Machine-learning estimates, not calculations

| formula | method | remark | result |
|---|---|---|---|
| hexagonal Tb(10-10) deposited on hexagonal ZrTe(10-11) | ML-r2SCAN+rVV10 | - | work of separation per unit area 2.21 J m⁻² |
| Im-3m Mo(110) on P42/mnm MgF2(101) | ML-r2SCAN+rVV10 | this method failed a lab check: work of separation | work of separation per unit area 0.81 J m⁻² |
| P6322 Ni3N(11-21) on Fm-3m Ir(111) | ML-r2SCAN+rVV10 | - | work of separation per unit area 4.56 J m⁻² |
| P6/mmm LaGa2(0001) on P63/mmc Ti3Al(10-10) | ML-r2SCAN+rVV10 | - | work of separation per unit area 3.39 J m⁻² |
| P6/mmm YSi2(11-20) on I4/mmm Sr4P2O(110) | ML-r2SCAN+rVV10 | this method failed a lab check: work of separation | work of separation per unit area 0.64 J m⁻² |
| cubic TiN(100) deposited on rhombohedral HgIn(01-12) | ML-r2SCAN+rVV10 | - | work of separation per unit area 1.05 J m⁻² |
| trigonal Si3N4(10-10) deposited on cubic KMgH3(110) | ML-r2SCAN+rVV10 | - | work of separation per unit area 2.5 J m⁻² |
| cubic Pt(100) deposited on cubic Gd2Ti2O7(100) | ML-r2SCAN+rVV10 | this method failed a lab check: work of separation | work of separation per unit area 1.27 J m⁻² |
| Sc-terminated aluminium diboride-structured ScB2(0001)/Li(110) interface | ML-r2SCAN+rVV10 | this method has passed no lab check, and failed one on pairs that react | interface separation energy 1.61 J m⁻² |
| orthorhombic PdGe(011) deposited on hexagonal Ta2GaC(0001) | ML-r2SCAN+rVV10 | - | work of separation per unit area 3.52 J m⁻² |
| Cu3Au(111) on LiYF4(112) (scheelite structure) | ML-r2SCAN+rVV10 | this method failed a lab check: a work of adhesion's change between two substrates | interface separation energy 0.42 J m⁻² |
| I4/mmm WSi2(110) on Pm-3m MgAu(111) | ML-r2SCAN+rVV10 | - | work of separation per unit area 2.55 J m⁻² |
| tetragonal Ga2AsP(001) [zincblende (100)] deposited on trigonal BaMg2As2(0001) | ML-r2SCAN+rVV10 | - | work of separation per unit area 1.11 J m⁻² |
| rhombohedral NaTlO2(10-14) deposited on hexagonal GaN(10-10) | ML-r2SCAN+rVV10 | - | work of separation per unit area 1.41 J m⁻² |
| I-42d CuBS2(101) on F-43m NdPdBi(110) | ML-r2SCAN+rVV10 | - | work of separation per unit area 1.3 J m⁻² |
| orthorhombic Ag2O3(110) deposited on rhombohedral Sb2TeSe2(0001) | ML-r2SCAN+rVV10 | - | work of separation per unit area 1.42 J m⁻² |
| cubic Au(100) deposited on orthorhombic Sr3Sn2O7(100) | ML-r2SCAN+rVV10 | this method failed a lab check: work of separation | work of separation per unit area 0.82 J m⁻² |
| Fe(110) on TiB(101) (FeB structure) | ML-r2SCAN+rVV10 | this method has passed no lab check, and failed one on pairs that react | interface separation energy 4.44 J m⁻² |
| cubic TiIr3(100) deposited on cubic RbCl(100) | ML-r2SCAN+rVV10 | this method failed a lab check: work of separation | work of separation per unit area 0.46 J m⁻² |
| I-42d ZnGeP2(100) on Fm-3m KF(100) | ML-r2SCAN+rVV10 | - | work of separation per unit area 0.23 J m⁻² |
| monoclinic Ni3Sn4(001) deposited on monoclinic Ga2O3(100) | ML-r2SCAN+rVV10 | this method failed a lab check: work of separation | work of separation per unit area 0.59 J m⁻² |
| Fm-3m HoTe(100) on I41/amd YSi2(001) | ML-r2SCAN+rVV10 | - | work of separation per unit area 1.23 J m⁻² |
| cubic Pd(111) deposited on cubic Li(110) | ML-r2SCAN+rVV10 | - | work of separation per unit area 3.05 J m⁻² |
| cubic PbF2(111) deposited on tetragonal LaOBr(001) | ML-r2SCAN+rVV10 | - | work of separation per unit area 0.25 J m⁻² |